Learned estimates of DFT results for known or invented materials (not first-principles results).

Formula & Symmetry & Case & Functional & Result \\
\hline
titanium(II) bromide (01-12) surface & P-3m1, trigonal & from the bulk band edges & ML-r2SCAN+U+rVV10 & EA 3.28 eV \\
U$_{4}$ZrAg & P4/mmm, tetragonal & - & ML-r²SCAN & resistivity–mean free path product (ρλ) 14.1 ×10⁻¹⁶ Ω m² \\